According to ML-r2SCAN+rVV10, Fm-3m Pt(110) on I-42d CuInSe2(110) (remark: this method failed a lab check) has a work of separation (WoS) of 2.29 J/m².

At the ML-r2SCAN meta-GGA level, amorphous SiO2/HfO2 with an oxide layer of 75% Ti and 25% Ho (remark: a learned potential made the glass; this method failed a lab check; the HfO2 is largely crystalline) shows a ΔV$_{th}$ of -0.111 V.

At the ML-r2SCAN meta-GGA level, tetragonal Cl4 La3 Np1 O4 (No. 99) shows a hole effective mass m$_p$* of 20.0 m_0.

According to ML-r2SCAN meta-GGA, hexagonal N1 Sm1 (No. 187) (300 K) has a lattice thermal conductivity κ$_l$ in the absence of isotopic disorder of 26.7 W m⁻¹ K⁻¹.

At the ML-r2SCAN+rVV10 level, a cubic InTe(111)/hexagonal GaN(10$\bar{1}$0) stack (remark: this method failed a lab check) shows a work of separation (WoS) of 1.14 J/m².

At the ML-r2SCAN+U+rVV10 level, triclinic Au1 Br6 Cu1 Na2 (No. 1) shows an estimated band gap of 0.46 eV.

At the ML-vdW-DF3-opt2 level, monoclinic V2 Zn3 (No. 12) shows an estimated band gap of 0.00 eV.

At the ML-r2SCAN+U level, orthorhombic O6 Si1 Ti3 (No. 59) shows an estimated band gap of 0.93 eV.

According to ML-r2SCAN with HSE06 band edges, the AlGaN$_2$(0001)/Zr$_3$Si$_2$ interface (remark: this method failed a lab check) has a Schottky barrier to the conduction band of 0.79 eV.

At the ML model of a dielectric-dependent hybrid + SOC level, the LaSc$_{0.5}$In$_{0.5}$O$_3$/PbSn$_{0.5}$Ti$_{0.5}$O$_3$ heterojunction on LaInO$_3$(001) (remark: this method failed a lab check) shows a CBO (second layer relative to the first layer) of -2.40 eV.

At the ML-r2SCAN+U level, the (100) face of orthorhombic B1 Fe1 O4 Pb1 (No. 62) (from the bulk band edges) shows an ionization energy of 5.51 eV.

At the ML-r2SCAN+rVV10 level, the (Ta_Pt + Pt_Ta) defect complex in monoclinic Pt1 S6 Ta2 (No. 9) (charge: 0) shows a formation energy of a close antisite pair of 2.39 eV.